These calculated values have been blurred a little, so none is exact.

According to approximate DFT (r2SCAN), the upper bound on the migration barrier (in all three dimensions) for interstitial Pd (Pd(i)) diffusion in orthorhombic yttrium fluoride (Pnma, #62, neutral charge state) equals 0.91 eV.
The table lists the approximate DFT (r2SCAN) upper bound on the migration barrier (in all three dimensions) for Hf migration by the interstitial mechanism in ZrO2 (P21/c, monoclinic, charge +2) as about 2.84 eV.
Entry for migration of the S(O)–v(O) pair in monoclinic zirconium dioxide (P2_1/c, #14, 2+ charge state): approximate DFT (r2SCAN) upper bound on the migration barrier (in all three dimensions) = about 2.2 eV.
With the approximate DFT (r2SCAN) functional, the upper bound on the migration barrier (in all three dimensions) for interstitial He (He(i)) diffusion in rutile tin dioxide (P4_2/mnm, #136, neutral charge state) works out to about 1.12 eV.
Turning to migration of the La(Y)–v(Y) pair in rhombohedral yttrium oxyfluoride (R-3m, #166, 3- charge state), the approximate DFT (r2SCAN) upper bound on the migration barrier (in all three dimensions) amounts to about 4.1 eV.
Q: What is the approximate DFT (r2SCAN) upper bound on the migration barrier (in all three dimensions) for interstitial Au (Au(i)) diffusion in monoclinic hafnia (P2_1/c, #14, 1- charge state) (remark: The r2SCAN search in 96 sites also met a path whose top is at only about 1.6 eV)? A: about 3.58 eV.
Approximate DFT (r2SCAN) | migration of the F(O)–v(O) pair in θ-aluminum oxide (C2/m, #12, 3+ charge state) (remark: The guest and the vacancy have formal charges of one sign, so they may repel, and be kept together only by the definition) | upper bound on the migration barrier (within the (1 0 0) plane) | about 2.56 eV
